Compound & Symmetry & System & Theory & Remark & Result \\
\hline
Be$_{2}$B$_{3}$ & Cmcm, orthorhombic & - & ML-r2SCAN & - & enthalpy of formation 0.03 eV atom⁻¹ \\
In(SeO$_{3}$)(OH) & P$\bar{1}$, triclinic & substitutional F impurity at the O site & ML-r²SCAN with HSE06 band edges & further charges may be stable & E(0/+1) - E$_{VBM}$ 3.30 eV \\
Bi & R$\bar{3}$m, rhombohedral & dilute Rh impurity & ML-r²SCAN+rVV10 & - & enthalpy of solution from the pure element 1.18 eV \\
ZnS0.5625Se0.125Te0.3125/InP on GaAs(001) & - & - & ML-HSE06 + SOC & this method failed a lab check & valence band offset of ZnS$_{0.5625}$Se$_{0.125}$Te$_{0.3125}$ with respect to InP -0.20 eV \\
Cs5Tl2Ge2Te10AuS2 & I4/mcm & - & ML-r²SCAN+rVV10 & - & estimated band-gap energy 0.75 eV \\
P-3m1 Hf2N2S(0001) on P-3m1 CaMg2N2(0001) & - & - & ML-r²SCAN+rVV10 with HSE06 band edges & - & valence band offset of Hf$_{2}$N$_{2}$S with respect to CaMg$_{2}$N$_{2}$ -0.15 eV \\
largely disordered PtNb on amorphous HfO2 & - & - & ML-r2SCAN & a learned potential made the glass; this method failed a lab check & eWF 4.12 eV \\
crystalline HfTi on top of a-Al$_{2}$O$_{3}$ & - & - & ML-r2SCAN & a learned potential made the glass & unrelaxed work of separation 4.25 J m⁻² \\
Ag on a GaN(000$\bar{1}$) substrate & - & - & ML-r2SCAN & - & interface energy 1.67 J m⁻² \\
Ag & - & dilute Al impurity & ML-r2SCAN & - & enthalpy of solution from the pure element -0.16 eV \\
Mn3Ge9Pd4Pt2Rh12 & P4mm & - & ML-r2SCAN & - & estimated band-gap energy 0.00 eV \\
Nb$_{3}$W on top of a-ZrO$_{2}$ & - & - & ML-r2SCAN & a learned potential made the glass & unrelaxed work of separation 3.39 J m⁻² \\
amorphous Si51N43H6 at 2.860 g/cm³ & - & - & ML-r2SCAN & a learned potential made the glass & static dielectric constant 11.0 \\
TaO$_{2}$Sn & Ama2, orthorhombic & - & ML-r2SCAN & - & unscreened plasma frequency ω$_{p}$ from the r²SCAN functional 5.51 eV \\
KNaTaNbW$_{2}$O$_{12}$ & Ima2, orthorhombic & - & ML-r²SCAN+rVV10 & - & shear modulus of elasticity 68 GPa \\
(10$\bar{1}$2)-oriented CaAsPO$_{6}$ surface & P$\bar{6}$c2, hexagonal & - & ML-r2SCAN & - & E$_{vac}$ − E$_{VBM}$ 7.10 eV \\